Estimates for ideal, clean interfaces

According to ML-predicted r2SCAN+rVV10, Fm-3m Ac(100) on P63/mmc V2AlC(0001) has a W_sep of 2.56 J/m². According to ML-predicted r2SCAN+rVV10, a film of Co (0001) on ThO2 (110) (fluorite type) (remark: this method failed a lab check: a work of adhesion's change between two substrates) has a W_sep of 1.09 J/m². According to ML-predicted r2SCAN+rVV10, the Ga (111)/TbPO4 (100) interface (remark: this method failed a lab check: work of separation) has a W_sep of 0.67 J/m². At the ML-predicted r2SCAN+rVV10 level, P6/mmm ThNi2(10-11) on Pm-3m LaMg(100) shows a W_sep of 2.22 J/m². At the ML-predicted r2SCAN+rVV10 level, P63/mmc Ru2B3(10-12) on P63/mmc NbSe2(0001) shows a W_sep of 1.52 J/m². According to ML-predicted r2SCAN+rVV10, the LaMg (100)/KAlF4 (001) interface (remark: this method failed a lab check: work of separation) has a W_sep of 0.12 J/m². According to ML-predicted r2SCAN+rVV10, P63/mmc Co(10-10) on P-3m1 Ba5Nb4O15(0001) (remark: this method failed a lab check: work of separation) has a W_sep of 0.7 J/m². According to ML-predicted r2SCAN+rVV10, the Ca3Ti2O7 (100)/GaAs (110) interface has a W_sep of 0.59 J/m². According to ML-predicted r2SCAN+rVV10, the Hf (10-11)/Li (111) interface has a W_sep of 1.8 J/m². According to ML-predicted r2SCAN+rVV10, the IrO2 (110)/CuSe2 (101) interface has a W_sep of 1.26 J/m². According to ML-predicted r2SCAN+rVV10, the Cd (10-11)/HgIn (11-20) interface has a W_sep of 1.17 J/m². According to ML-predicted r2SCAN+rVV10, I4/mmm TiGa3(112) on P21/m In6S7(001) (remark: this method failed a lab check: work of separation) has a W_sep of 1.03 J/m². According to ML-predicted r2SCAN+rVV10, a film of La (001) on LiAlO2 (100) (γ-LiAlO2 type) (remark: this method failed a lab check: a work of adhesion's change between two substrates) has a W_sep of 0.46 J/m². According to ML-predicted r2SCAN+rVV10, P63/mcm Zr5Ge3(10-10) on P4/nmm SrTiN2(001) (remark: this method failed a lab check: work of separation) has a W_sep of 1.81 J/m². At the ML-predicted r2SCAN+rVV10 level, Pm-3m RuAl(110) on P63mc MgTe(10-10) (remark: this method failed a lab check: work of separation) shows a W_sep of 1.25 J/m². According to ML-predicted r2SCAN+rVV10, the Ta2N (0001)/NdZn (110) interface has a W_sep of 3.39 J/m². At the ML-predicted r2SCAN+rVV10 level, R-3c LaAlO3(01-12) on Fm-3m LuN(100) shows a W_sep of 1 J/m². At the ML-predicted r2SCAN+rVV10 level, the V2AlC (0001)/Co2MnGe (100) interface shows a W_sep of 5.44 J/m². According to ML-predicted r2SCAN+rVV10, the BaPd (010)/BaF2 (110) interface (remark: this method failed a lab check: work of separation) has a W_sep of 0.67 J/m². At the ML-predicted r2SCAN+rVV10 level, the TaC (100)/ZrSe2 (0001) interface (remark: this method failed a lab check: work of separation) shows a W_sep of 0.92 J/m². According to ML-predicted r2SCAN+rVV10, Cmcm Y3Ge4(001) on Pm-3m SrMg(100) has a W_sep of 1.72 J/m². According to ML-predicted r2SCAN+rVV10, a film of Li (110) on Hf-terminated HfB2 (0001) (aluminium diboride type) (remark: this method has passed no lab check, and failed one on pairs that react) has a W_sep of 2.17 J/m². According to ML-predicted r2SCAN+rVV10, the HoTl (110)/GeSb2Te4 (0001) interface (remark: this method failed a lab check: work of separation) has a W_sep of 1.18 J/m². At the ML-predicted r2SCAN+rVV10 level, the YCrO3 (110)/RbAlF4 (100) interface shows a W_sep of 0.95 J/m². According to ML-predicted r2SCAN+rVV10, Pnma Pt2Ge3(100) on Im-3m Nb(110) has a W_sep of 3.73 J/m². At the ML-predicted r2SCAN+rVV10 level, a film of CuZn (110) on Re-terminated ReB2 (0001) (rhenium diboride type) (remark: this method has passed no lab check, and failed one on pairs that react) shows a W_sep of 3.95 J/m². At the ML-predicted r2SCAN+rVV10 level, the Zr2Ni (101)/Au (111) interface shows a W_sep of 3.78 J/m². At the ML-predicted r2SCAN+rVV10 level, the Pt (100)/SrPd2 (100) interface shows a W_sep of 3.58 J/m². According to ML-predicted r2SCAN+rVV10, the Hf2Ge (112)/ZrTe2 (0001) interface has a W_sep of 1.51 J/m². According to ML-predicted r2SCAN+rVV10, a film of Au (001) on Sr-terminated SrSnO3 (010) (orthorhombic perovskite type) (remark: this method failed a lab check: a work of adhesion's change between two substrates) has a W_sep of 0.96 J/m². At the ML-predicted r2SCAN+rVV10 level, the ScAlO3 (100)/BaSnF6 (10-10) interface shows a W_sep of 0.85 J/m². According to ML-predicted r2SCAN+rVV10, the YSb (100)/CaS (100) interface (remark: this method failed a lab check: work of separation) has a W_sep of 0.4 J/m².